Estimates, from a fitted model

For each compound: ML-estimated lattice constant c [angstroms]; ML-estimated coefficient of thermal conductivity [W/mK]; ML-estimated rigidity modulus [GPa]
PbSn$_{0.5}$Zr$_{0.5}$O$_{3}$ (P4mm) | 6.71 2.13 55
C$_{0.82}$Fe$_{0.18}$O$_{1.9009}$ (P4$_{2}$/nmc) | 10.22 4.82 20.4
PrIrSe3 (I4mm) | 8.95 1.61 39.9
DyAlNi$_{2}$ (P6$_{3}$/mmc) | 9.99 25.9 45.8
Sr$_{9}$Zn$_{7}$O$_{21}$ (R$\bar{3}$c) | 17.51 1.91 49.8
Sr$_{2}$MgGe$_{2}$Se$_{6}$O (P$\bar{4}$2$_{1}$m) | 6.86 0.82 19.2
EuSnAs (P4/nmm) | 8.43 7.2 26.3
CaH$_{0.8}$F$_{0.2}$I (P4/nmm) | 10.04 1.78 15.6
CdBi (P63mc) | 8.47 9.6 11.4
CoGePt$_{2}$ (P4/mmm) | 5.05 5.7 62
Zn$_{0.96}$Co$_{0.021}$Cu$_{0.009}$Pb$_{0.01}$CO$_{3}$ (R$\bar{3}$c) | 16.08 3.22 52
Na2Al2Ga2O7 (P-31c) | 12.31 4.24 39.9
YZn$_{3}$(OH)$_{6}$Cl$_{3}$ (P$\bar{3}$m1) | 7.28 1.68 21.0
CsV$_{4}$S$_{8}$ClO$_{24}$ (I4) | 8.55 1.93 16.4
V$_{2}$Ge$_{0.41}$As$_{0.59}$C (P6$_{3}$/mmc) | 13.11 20.6 110
Bi6Pb8OF32 (R-3) | 10.52 0.63 19.6
EuPtSn$_{3}$ (I4mm) | 10.85 16.1 27.0
MgTi$_{2}$C (P6$_{3}$/mmc) | 13.12 32.0 70
Sc$_{3}$Mn (P6$_{3}$/mmc) | 6.33 4.97 34.6
Al$_{2}$NTi$_{2}$ (P6$_{3}$/mmc) | 12.98 22.0 101
LaBPd$_{2}$ (P6$_{2}$22) | 9.69 15.9 33.4
Ca2RhNbO6 (R-3) | 10.79 3.28 85
YbMn$_{2}$As$_{2}$ (P$\bar{3}$m1) | 6.90 4.39 36.5
TlLaF$_{4}$ (P$\bar{6}$) | 7.32 1.24 22.6
N$_{4}$ZrGe$_{2}$ (R$\bar{3}$m) | 12.50 9.0 93
SbMoO$_{4}$ (P4$_{2}$/mnm) | 5.89 3.00 35.2
Ag$_{2}$SnB (P6$_{3}$/mmc) | 11.07 30.4 27.6
AsH3TmC2O3 (R-3) | 9.97 2.00 16.1
CaCrV$_{3}$SnO$_{12}$ (R$\bar{3}$) | 10.40 2.93 39.4